- VO2F (P31, No. 144), point defect F_{i}, in the growth limit that most favours this defect: ML-r2SCAN with HSE06 band edges (remark: further charges may be stable) defect formation energy at mid-gap 1.96 eV
- Li2Mg2(SO4)3 (Pbcn, No. 60), point defect H_{i}, in the growth limit that most favours this defect: ML-r2SCAN with HSE06 band edges (remark: further charges may be stable) defect formation energy at mid-gap 1.86 eV
- MgSb4 (P41212, No. 92), point defect V_{Sb}, in the growth limit that most favours this defect: ML-r2SCAN with HSE06 band edges (remark: further charges may be stable) defect formation energy at mid-gap 1.47 eV
- CsTlF4 (Pbcm), Ir on Tl's site: an ML model of the study of a defect (r2SCAN, against HSE06's band edges) (remark: further charges may be stable) formation energy of the defect with the Fermi level at mid-gap, under growth conditions that favour it -0.08 eV
- wurtzite-stannite Cu2ZnSiSe4, point defect B_{Se}, in the growth limit that most favours this defect: ML-r2SCAN with HSE06 band edges (remark: further charges may be stable) defect formation energy at mid-gap 2.27 eV
- RbZn3BS5 (P1), Bi on S's site: an ML model of the study of a defect (r2SCAN+rVV10, against HSE06's band edges, with one trapped carrier's self-interaction removed) (remark: further charges may be stable) formation energy of the defect with the Fermi level at mid-gap, under growth conditions that favour it 2.32 eV
- SrCaCr2O8 (I-4m2, No. 119), point defect Si_{Sr}, in the growth limit that most favours this defect: ML-r2SCAN with HSE06 band edges (remark: further charges may be stable) defect formation energy at mid-gap 2.34 eV
- CaAgScS3 (P21/m, No. 11), point defect V_{Ag}, in the growth limit that most favours this defect: ML-r2SCAN with HSE06 band edges (remark: further charges may be stable) defect formation energy at mid-gap -0.28 eV
- LuAuSi (F-43m, No. 216), point defect Pd_{i}, in the growth limit that most favours this defect: ML-r2SCAN with HSE06 band edges (remark: further charges may be stable) defect formation energy at mid-gap 1.44 eV
- CuGaO2 (R-3m, No. 166), point defect F_{O}, in the growth limit that most favours this defect: ML-r2SCAN with HSE06 band edges (remark: further charges may be stable) defect formation energy at mid-gap 1.65 eV
- CaHfN2 (R-3m, No. 166), point defect V_{N}, in the growth limit that most favours this defect: ML-r2SCAN with HSE06 band edges (remark: further charges may be stable) defect formation energy at mid-gap -0.72 eV
- PbTiO3 (I4/m), Al on Ti's site: an ML model of the study of a defect (r2SCAN, against HSE06's band edges) (remark: further charges may be stable) formation energy of the defect with the Fermi level at mid-gap, under growth conditions that favour it 0.26 eV